Within an ML model of a dielectric-dependent hybrid + spin-orbit coupling, a K$_{0.5}$Ag$_{0.5}$NbO$_{3}$/PbSn$_{0.25}$Ti$_{0.75}$O$_{3}$ heterostructure on a (001) SrTiO$_{3}$ substrate (remark: this method failed a lab check) is found to have a CBO (PbSn$_{0.25}$Ti$_{0.75}$O$_{3}$ relative to K$_{0.5}$Ag$_{0.5}$NbO$_{3}$) of 0.5 eV.
Within an ML model of a dielectric-dependent hybrid + spin-orbit coupling, a β-Ga$_{2}$O$_{3}$/β-Al$_{1.5}$Ga$_{0.5}$O$_{3}$ heterostructure on a (−201) β-Al$_{1.25}$In$_{0.5}$Ga$_{0.25}$O$_{3}$ substrate (remark: this method failed a lab check) is found to have a CBO (β-Al$_{1.5}$Ga$_{0.5}$O$_{3}$ relative to β-Ga$_{2}$O$_{3}$) of 1.2 eV.
Within an ML model of a dielectric-dependent hybrid + spin-orbit coupling, a LaAlO$_{3}$/KTaO$_{3}$ heterostructure on a (001) LaAlO$_{3}$ substrate (remark: this method failed a lab check) is found to have a CBO (KTaO$_{3}$ relative to LaAlO$_{3}$) of -1.9 eV.
Within an ML model of a dielectric-dependent hybrid + spin-orbit coupling, a Ba$_{0.5}$Sr$_{0.5}$TiO$_{3}$/BaSnO$_{3}$ heterostructure on a (001) KNbO$_{3}$ substrate (remark: this method failed a lab check) is found to have a CBO (BaSnO$_{3}$ relative to Ba$_{0.5}$Sr$_{0.5}$TiO$_{3}$) of -0.4 eV.
Within an ML model of a dielectric-dependent hybrid + spin-orbit coupling, a LaScO$_{3}$/CaZr$_{0.75}$Ti$_{0.25}$O$_{3}$ heterostructure on a (001) SrTiO$_{3}$ substrate (remark: this method failed a lab check) is found to have a CBO (CaZr$_{0.75}$Ti$_{0.25}$O$_{3}$ relative to LaScO$_{3}$) of -1.6 eV.
a Sr$_{0.5}$Pb$_{0.5}$Sn$_{0.5}$Ti$_{0.5}$O$_{3}$/CaHfO$_{3}$ heterostructure on a (001) LaScO$_{3}$ substrate was studied in an ML model of a dielectric-dependent hybrid + spin-orbit coupling (remark: this method failed a lab check), where its CBO (CaHfO$_{3}$ relative to Sr$_{0.5}$Pb$_{0.5}$Sn$_{0.5}$Ti$_{0.5}$O$_{3}$) equals 1.9 eV.
Within an ML model of a dielectric-dependent hybrid + spin-orbit coupling, SrSnO3/Ba0.5Sr0.5Hf0.25Sn0.75O3 on KTaO3(001) (remark: this method failed a lab check) is found to have a CBO (Ba$_{0.5}$Sr$_{0.5}$Hf$_{0.25}$Sn$_{0.75}$O$_{3}$ relative to SrSnO$_{3}$) of 0.8 eV.
a β-Al$_{1.5}$Ga$_{0.5}$O$_{3}$/β-Al$_{0.5}$In$_{0.5}$GaO$_{3}$ heterostructure on a (−201) β-Al$_{0.5}$In$_{0.5}$GaO$_{3}$ substrate was studied in an ML model of a dielectric-dependent hybrid + spin-orbit coupling (remark: this method failed a lab check), where its CBO (β-Al$_{0.5}$In$_{0.5}$GaO$_{3}$ relative to β-Al$_{1.5}$Ga$_{0.5}$O$_{3}$) equals -0.9 eV.